# Approximate values from a learned model for real and hypothetical materials

[ML-r2SCAN+rVV10] WS2 monolayer in contact with Cu(111): unrelaxed interfacial cleavage energy = 0.8 J/m²
[ML-r2SCAN+rVV10] monolayer SnS2 on W(110): unrelaxed interfacial cleavage energy = 7.6 J/m²
[ML-r2SCAN+rVV10] PtTe2 monolayer in contact with 1T-TaS2: unrelaxed interfacial cleavage energy = 0.3 J/m²
[ML-r2SCAN+rVV10] GeSe monolayer in contact with Td-WTe2: unrelaxed interfacial cleavage energy = 0.3 J/m²
[ML-r2SCAN+rVV10] monolayer BiOI on Zn(0001): unrelaxed interfacial cleavage energy = 0.3 J/m²
[ML-r2SCAN+rVV10] arsenene monolayer in contact with Tl(0001): unrelaxed interfacial cleavage energy = 0.5 J/m²
[ML-r2SCAN+rVV10] ZrS2 monolayer in contact with Mo(110): unrelaxed interfacial cleavage energy = 2.5 J/m²
[ML-r2SCAN+rVV10] MoS2 monolayer in contact with VN(100): unrelaxed interfacial cleavage energy = 0.7 J/m²
[ML-r2SCAN+rVV10] GaSe monolayer in contact with WSi2(110): unrelaxed interfacial cleavage energy = 0.6 J/m²
[ML-r2SCAN+rVV10] ZrS2 monolayer in contact with Cu(100): unrelaxed interfacial cleavage energy = 1.3 J/m²
[ML-r2SCAN+rVV10] monolayer GaTe on TiSe2: unrelaxed interfacial cleavage energy = 0.2 J/m²
[ML-r2SCAN+rVV10] SnS monolayer in contact with ZrSiS: unrelaxed interfacial cleavage energy = 0.4 J/m²